Estimated by a model fitted to DFT

Formula & Symmetry & System & Theory & Remark & Result \\
\hline
SiC & - & vacancy-assisted Au on Si sites (with V_Si) in the +1 charge state, 4H & ML-estimated HSE06 & - & activation energy for migration 4.49 eV \\
baddeleyite (ZrO2) & - & Mg on Zr's site next to Se on O's site & ML-HSE06 & shallow levels aren't counted & 0/-2 level relative to the VBM 2.33 eV \\
zinc-blende ZnTe & - & Co_i in charge state +2 & ML-predicted r2SCAN & - & migration enthalpy 0.39 eV \\
GaN & P63mc & substitutional Ni on the Ga sublattice diffusing with a Ga vacancy with charge -3, wurtzite & ML-predicted r2SCAN & - & migration enthalpy 1.93 eV \\
zinc-blende SiGe & F-43m & Ag on the Ge sublattice immediately neighbouring Sb occupying one Si site, an ordered alloy & surrogate HSE06 & - & fixed-charge binding energy for Ag_Ge(0) + Sb_Si(+1) → Ag_Ge–Sb_Si(+1) 0.38 eV \\
polar orthorhombic HfO2 & - & N substituting for O adjacent to B occupying one Hf site & estimated HSE06 & - & pair binding energy at total charge 0 1.6 eV \\
β-Si3N4 & - & empty Si lattice site paired with the V_N defect at nearest-neighbour distance & surrogate HSE06 & - & binding energy (positive if they attract) (v_N(+1) + v_Si(0) + h⁺ → v_N–v_Si(+2)) 3.88 eV \\
HfZrO4 & Pc & Cr interstitial carrying total charge +2, ordered ferroelectric & surrogate r2SCAN & - & energy barrier for diffusion (excluding formation) 2.33 eV \\
α-quartz SiO2 & P3221 & interstitial F next to interstitial vanadium (V, which isn't a vacancy) & surrogate HSE06 hybrid DFT & shallow levels aren't counted & donor level (1+/0) above E$_{v}$ 4.48 eV \\
BeO & P63mc & Fe migration by the vacancy mechanism, wurtzite, on Be's site, paired with a vacancy of Be, charge -2 & estimated HSE06 & - & energy barrier for diffusion (excluding formation) 2.05 eV \\
LaAlO3 & R-3c & interstitial tantalum diffusion, rhombohedral, charge +1 & ML-r2SCAN & - & migration barrier 1.49 eV \\
rock-salt MgO & - & 1NN complex of a single Y atom replacing Mg with a single In atom replacing Mg & ML-HSE06 & - & binding energy when E_F lies at the valence band's top -0.47 eV \\